Estimates, from a fitted model

Columns: ML-estimated a lattice parameter [angstroms]; ML-estimated shear modulus [GPa]; ML-estimated bulk modulus B [gigapascals]; ML-estimated T_m [kelvins]
BaNdFe2O6 (P4/mmm) 3.843 80 146 1700
LiMoCl$_6$ (lithium molybdenum chloride) (R3, #146) 7.39 8.1 14.0 540
AlDyS (aluminum dysprosium sulfide) (P6$_3$mc, #186) 3.984 50 83 1800
Na$_{1.884}$Cu$_{0.0384}$O$_{0.97}$Te$_{0.03}$ (Fm-3m, #225) 7.18 26.8 47.4 1200
Er-Pd-Mg compound Er$_2$Pd$_2$Mg (P4/mbm, #127) 7.68 26.0 82 1400
Ba$_2$EuOsO$_6$ (barium europium osmium oxide) (Fm-3m, #225) 8.10 60 135 2200
LiHNi$_3$ (Pm-3m, #221) 3.445 64 140 1200
NdAgGe (neodymium silver germanide) (P6$_3$/mmc, #194) 4.759 45.8 83 1600
Fe-Na-Pd compound FeNa$_4$Pd (F-43m, #216) 8.61 8.6 23.4 630
Zn$_2$Ho$_2$GeO$_7$ (P-42$_1$m, #113) 7.71 59 149 1800
YCo0.15V0.85O4 (I41/amd) 7.26 52 138 2000
In-Pb compound In$_{0.78}$Pb$_{0.22}$ (I4/mmm, #139) 4.668 6.1 37.6 410
Hf$_{0.99}$Cu$_{0.01}$S$_2$ (hafnium copper sulfide) (P-3m1, #164) 3.568 27.2 38.5 1800
Pd0.975Mn1.05Te0.897O0.078 (F-43m) 6.67 19.7 74 1200
NdCu3Ir4O12 (Im-3) 8.23 66 221 1500
Ga$_7$Mg$_3$BrO$_{13}$ (F-43c, #219) 8.63 73 161 2000